Machine-learning estimates, not calculations

ML-estimated r2SCAN+rVV10 predicts that SrCaSi(001) with a Ta2O5(100) overlayer has a work of separation of 1.15 J/m². ML-estimated r2SCAN+rVV10 predicts that AgAlO2(10-10) with a Cu(100) overlayer (remark: this method failed a lab check: work of separation) has a work of separation of 1.59 J/m². ML-estimated r2SCAN+rVV10 predicts that Pm(0001) with an A15 W(111) overlayer has a work of separation of 3.78 J/m². ML-estimated r2SCAN+rVV10 predicts that Fm-3m VH2(111) on C2/m CoGe(001) has a work of separation of 2.93 J/m². ML-estimated r2SCAN+rVV10 gives Ag(100) with a PdSi(011) overlayer a work of separation of 2.08 J/m². ML-estimated r2SCAN+rVV10 gives the Cr(110)/rutile-structured TiO2(101) interface (remark: this method failed a lab check: a work of adhesion's change between two substrates) a work of separation of 2.21 J/m². ML-estimated r2SCAN+rVV10 gives ZrNi3(0001) with a Mo(100) overlayer a work of separation of 4.16 J/m². ML-estimated r2SCAN+rVV10 gives ZnTe(110) with a CrO2(100) overlayer (remark: this method failed a lab check: work of separation) a work of separation of 1.05 J/m². ML-estimated r2SCAN+rVV10 predicts that P-1 HfZrO4(001) [baddeleyite (001)] on I41/a CaMoO4(001) has a work of separation of 2.27 J/m². ML-estimated r2SCAN+rVV10 gives GdScO3(100) with a NbB2(11-20) overlayer (remark: this method failed a lab check: work of separation) a work of separation of 1.73 J/m². ML-estimated r2SCAN+rVV10 predicts that MgPdF6(01-12) with a Hf(10-10) overlayer (remark: this method failed a lab check: work of separation) has a work of separation of 7.92 J/m². ML-estimated r2SCAN+rVV10 gives PtS2(0001) with a t-HfO2(101) overlayer a work of separation of 0.64 J/m². ML-estimated r2SCAN+rVV10 predicts that I4/mmm TiGa3(112) on Pnma Cs2S(100) (remark: this method failed a lab check: work of separation) has a work of separation of 0.4 J/m². ML-estimated r2SCAN+rVV10 predicts that BaH2(001) with a V3B4(110) overlayer (remark: this method failed a lab check: work of separation) has a work of separation of 1.94 J/m². ML-estimated r2SCAN+rVV10 predicts that Sc2O3(100) with a WSi2(001) overlayer (remark: this method failed a lab check: work of separation) has a work of separation of 1.72 J/m². ML-estimated r2SCAN+rVV10 predicts that ScBO3(10-14) with a Rb2SnCl6(100) overlayer has a work of separation of 0.25 J/m². ML-estimated r2SCAN+rVV10 gives the Rh(001)/IrSi(011) interface (remark: this method has passed no lab check, and failed one on pairs that react) a work of separation of 4.23 J/m². ML-estimated r2SCAN+rVV10 gives Pm-3m SmRh(110) on I4/mmm TaNi2(001) a work of separation of 3.4 J/m². ML-estimated r2SCAN+rVV10 predicts that BiOBr(001) with a Cs2S(001) overlayer has a work of separation of 0.31 J/m². ML-estimated r2SCAN+rVV10 predicts that ZrN(100) with a BaPd(010) overlayer has a work of separation of 0.84 J/m². ML-estimated r2SCAN+rVV10 predicts that monoclinic BiVO4(11-1) with a Nb3S4(10-10) overlayer (remark: this method failed a lab check: work of separation) has a work of separation of 1.35 J/m². ML-estimated r2SCAN+rVV10 predicts that ZnSb2O6(100) with a ZrN(100) overlayer (remark: this method failed a lab check: work of separation) has a work of separation of 3.06 J/m². ML-estimated r2SCAN+rVV10 predicts that NaInSe2(10-14) with a GaAs(100) overlayer has a work of separation of 0.72 J/m². ML-estimated r2SCAN+rVV10 gives GaAs(100) with a CoAl(100) overlayer (remark: this method failed a lab check: work of separation) a work of separation of 3.79 J/m². ML-estimated r2SCAN+rVV10 gives TlI(010) with a MoP(10-11) overlayer (remark: this method failed a lab check: work of separation) a work of separation of 0.88 J/m². ML-estimated r2SCAN+rVV10 predicts that Ba2ZnO3(001) with a TaB2(10-11) overlayer (remark: this method failed a lab check: work of separation) has a work of separation of 1.2 J/m². ML-estimated r2SCAN+rVV10 predicts that TbAs(100) with a NdB6(111) overlayer has a work of separation of 1.14 J/m². ML-estimated r2SCAN+rVV10 gives RbO(001) with a PdAs2(110) overlayer (remark: this method failed a lab check: work of separation) a work of separation of 0.44 J/m². ML-estimated r2SCAN+rVV10 gives LaSb(100) with a NiSb(0001) overlayer a work of separation of 2.22 J/m². ML-estimated r2SCAN+rVV10 gives HfRu(100) with a Ti3B4(001) overlayer a work of separation of 4.25 J/m². ML-estimated r2SCAN+rVV10 gives P4132 Mo3Al2C(110) on P41212 SiO2(100) (remark: this method failed a lab check: work of separation) a work of separation of 2.93 J/m². ML-estimated r2SCAN+rVV10 predicts that RuSb2(101) with a Pd(100) overlayer (remark: this method failed a lab check: work of separation) has a work of separation of 2.97 J/m².